Values estimated by a neural network for real and hypothetical materials (not simulated directly)

ML-r²SCAN+rVV10 gives aluminium antimonide (AlSb) (P63mc) a mean lattice thermal conductivity with one isotope of each element at 300 K by the Boltzmann equation in r2SCAN of 49 W/(m K).
ML-r2SCAN predicts that a neutral vacancy on the lanthanum sublattice (VLa) in La2Cu2O5 (Pna21) (μ_La at the La-rich limit) has a formation energy of 10.6 eV.
ML-r2SCAN gives a (101)-oriented surface of BaLaSn (I4/mmm) a work function of 2.3 eV.
ML-r²SCAN+rVV10 with HSE06 band edges predicts that a NiAl(110) contact to HfSe2 monolayer (remark: this method failed a lab check) has an electron barrier of 0.2 eV.
ML-r2SCAN predicts that Sr5Ga2N4 (Cmce) has a predicted band gap of 0.0 eV.
ML-r2SCAN gives NaMg3(HVO4)2(VO4) (C2/c) a bulk modulus of 83 GPa.
ML-r2SCAN gives crystalline W3HfC4 on amorphous HfO2 (remark: a learned potential made the glass; this method failed a lab check) an effective work function of 4.0 eV.
ML-r²SCAN with HSE06 band edges predicts that antimony incorporated on the molybdenum sublattice (SbMo) in beryllium molybdate (BeMoO4) (I41/a) (remark: further charges may be stable) has a transition level above valence band (0/-1) of 1.6 eV.
ML-r2SCAN gives V5FeReB5 (Pmmn) a predicted band gap of 0.0 eV.
ML-r²SCAN+rVV10 predicts that I41/amd YSi2(001) on R-3m NiBr2(0001) (remark: this method failed a lab check) has a work of separation of 0.3 J/m².
ML-DD-RSH-CAM gives Ta2WO7 (P-1) a predicted band gap of 1.2 eV.
ML-r²SCAN+rVV10 predicts that TiN(001) on MgWO4(010) (wolframite structure) (remark: this method failed a lab check) has a work of separation of 0.8 J/m².
ML-r²SCAN+rVV10 with HSE06 band edges gives a vacancy on the neodymium sublattice (VNd) in Nd8O9Se3 (P21/m) (remark: further charges may be stable; 4f levels left out) a transition level above valence band (+1/0) of 0.4 eV.
ML-r²SCAN+rVV10 predicts that KCuThSe2S (Cmcm) has a mean electron effective mass of 0.9 m_e.
ML-r2SCAN predicts that a neutral vacancy on the cadmium sublattice (VCd) in BaMgCdSb2 (Pnma) (μ_Cd at the Cd-rich limit) has a formation energy of 1.2 eV.
ML-r²SCAN with HSE06's shift gives amorphous Ta0.59Y0.2Al0.21OxNy (N/(N+O) = 0.49) (remark: a learned potential made the glass; this method failed a lab check) a predicted Tauc gap of 3.4 eV.
ML-r2SCAN predicts that a (031)-oriented surface of ordered Ta1.5Nb1.5Sn (Amm2) has a surface energy of 2.1 J/m2.
ML-r²SCAN with HSE06's shift predicts that amorphous B0.37Si0.35Mg0.28O1.535 (remark: a learned potential made the glass; this method failed a lab check) has a predicted Tauc gap of 6.8 eV.
ML-HSE06 gives rubidium hydride (RbH) (Fm-3m) an electronic permittivity of 2.6.
ML-r²SCAN+U predicts that CuHgO2 (P41212) has a bulk modulus of 82 GPa.
ML-r²SCAN on a learned potential's paths gives barium hopping between interstitial positions in barium metavanadate (BaV2O6) (C2/m) (ion charge: 2, path: the easiest) a migration barrier of 0.8 eV.
ML-r²SCAN+rVV10 predicts that the (110) surface of Ti2NbAs6Pd11 (Immm) has a work function of 4.8 eV.
ML-r²SCAN+rVV10 with HSE06 band edges gives Pd2Si(11-21) on top of CaMg2Bi2(0001) (remark: this method failed a lab check) an electron barrier of 0.7 eV.
ML-r²SCAN+rVV10 with HSE06 band edges predicts that WP2(111) on top of Al2Ge2O7(100) (remark: this method failed a lab check) has an electron barrier of 2.0 eV.